These calculated values have been blurred a little, so none is exact.

If you need the ε(0/2-) − Ev for Y on Ge's site next to Y on Ge's site in α-quartz GeO2 (P3121) (remark: Y_Ge–Y_Ge(-2) has rearranged away from the named sites), approximate r2SCAN gives 1.58 eV.
Checked the approximate PBE0 acceptor ionization energy (0/-) for a C-on-B substitution neighboring a N antisite on the B site (C(B)–N(B)) in hexagonal BN and got 4.1 eV.
Modelling a P-on-Si substitution neighboring a C self-interstitial (P(Si)–Cᵢ) in 4H-SiC (P6₃mc) with approximate r2SCAN, one finds that the ε(+/0) − Ev is about 1.4 eV.
Note that the approximate r2SCAN ε(+/0) − Ev for a B-on-Si substitution neighboring the O interstitial (B(Si)–Oᵢ) in 4H-SiC (P6₃mc) (remark: B_Si–O_i(+1) can rearrange into a lower defect; B_Si–O_i can rearrange into a lower defect) is 0.28 eV.
